Note: every value here is a machine-learned estimate of the named method's result; none was calculated or measured. Some random noise has been added.

Q: What is the ML-estimated hybrid DFT (HSE06) binding energy of the complex (positive = bound) for neutral defects for the complex formed by a Zn interstitial and substitutional Mn on the Ga site (Znᵢ–Mn(Ga)) in GaSb? A: 1.3 eV.
Applied to the complex formed by a copper interstitial and a nickel atom occupying a molybdenum lattice site in 2H-MoS2 (P6_3/mmc), ML-estimated hybrid DFT (HSE06) gives the pair binding energy (neutral defects, energy cost of separating the pair) as 1.2 eV.
What does ML-estimated hybrid DFT (HSE06) give for the binding energy (> 0 is attractive) for neutral defects of the H_{O}–N_{O} center in antiferrodistortive SrTiO3? 0.44 eV.
The ML-estimated hybrid DFT (HSE06) value of the binding energy E$_{b}$ (energy cost of separating the pair) for neutral defects for the Cu$_{i}$–F$_{i}$ pair in ferroelectric orthorhombic hafnium(IV) oxide is about 4.7 eV.
